Values estimated by a neural network for materials that may not exist (not calculations):

When the vanadium–titanium anti-site defect pair in TiV3C4 (space group Pm-3m) (charge: 0) is calculated with ML-r2SCAN, the site-exchange energy for two neighboring atoms is -0.2 eV.
We ran ML-r2SCAN on the P–S exchange defect in lithium thiophosphate (Li3PS4) (space group Pmn21) (charge: 0) and found that its site-exchange energy for two neighboring atoms is 4.4 eV.